Compound; Symmetry; Case; Functional; Formation enthalpy [eV]
Ba3Au3Zn; C2/m, no. 12; neutral missing Zn atom, Zn-rich regime; ML-DFT (r2SCAN); 0.40